None of the values below was calculated or measured; each is a machine-learned estimate of what the named method would yield. Some random noise has been added.

Going by estimated HSE06, the binding energy (cost of moving the two defects far apart, all species neutral) for the nearest-neighbour pair of substitutional Ta on the Ga site and a vacancy on the In sublattice in InGaZnO4 should be 4.0 eV.
The estimated HSE06 prediction for the neutral-state binding energy of substitutional Pd on the Si site and interstitial S in adjacent positions in the Si lattice is 1.4 eV.
The table lists the estimated HSE06 defect-pair binding energy (all species neutral, positive for attraction) for an extra F atom between lattice sites paired with O on the N sublattice at nearest-neighbour distance in cubic BN as about 5.19 eV.
Here the neutral-pair binding energy (positive when the pair is more stable than its separate neutral parts) for Mg at a site normally held by Si and the Li_Si substitutional defect in adjacent positions in the 3C-SiC lattice is given by estimated HSE06 as about 0.1 eV.
For an overlayer of Pt(001) on Li2O(110) (antifluorite structure) with a sheet density of 1.1e15 H atoms per cm² at the buried interface (remark: this method failed a lab check: a work of adhesion's change between two substrates), the estimated r2SCAN+rVV10 film-substrate work of separation (including relaxation, with the impurity remaining on the surface where it is more stable) is 1.67 J/m².
In estimated HSE06, the pairing energy (isolated neutral defects minus neutral pair, positive if bound) associated with a pair of adjacent defects in silicon comprising substitutional Zr on the Si site and S substituting for Si is 1.63 eV.
Next is the Ta interstitial and Cu on the Hf sublattice in adjacent positions in the polar orthorhombic HfO2 lattice, where estimated HSE06 puts the complex binding energy (sum of the two neutral formation energies minus that of the neutral pair) at about 8.2 eV.
For a defect pair in SiGe (F-43m) with the vanadium-on-Ge substitution next to the O interstitial, the neutral-pair binding energy at the estimated HSE06 level of theory is 2.14 eV.
According to estimated r2SCAN+rVV10, the relaxed work of separation (cost per unit area of detaching the film, with the impurity on the more favourable face) for Rh(111) deposited over O at a dose of 8.1e14 cm^-2 on YF3(010) (β-YF3 structure) (remark: this method failed a lab check: a work of adhesion's change between two substrates) equals 0.37 J/m2.
Turning to an extra C atom between lattice sites bound to a vacancy with two Ga on neighbouring lattice sites in silicon, the estimated HSE06 trapping energy (energy released when the neutral cluster binds one more neutral interstitial) amounts to 5.5 eV.
Using estimated r2SCAN, we find that the bulk-to-interface transfer energy (dopant energy at the best interface site minus that in the semiconductor) for W at an interstitial site at the amorphous La0.6Sc0.4O1.5/SiGe(001) interface (remark: an idealized interface; a learned potential made the glass) is 0.0 eV.
Property: neutral complex binding energy; system: substitutional La on the Sr site as a nearest neighbour of a vacancy left by a missing O atom in tetragonal SrTiO3; estimated HSE06 value: 0.20 eV.
In the case of an interstitial F atom directly beside a single Ca vacancy in fluorite CaF2, the neutral-state binding energy from estimated HSE06 is 2.2 eV.
Note that the estimated HSE06 complex binding energy (sum of the two neutral formation energies minus that of the neutral pair) for substitutional Li with Mo on the Si sublattice as its nearest neighbour in Si is about 2.3 eV.
At the estimated HSE06 level, the interstitial detachment energy (cost of moving the added interstitial far from the cluster, all species neutral) for interstitial vanadium bound to a complex of one vacancy and two S on adjoining lattice sites in germanium is 2.72 eV.
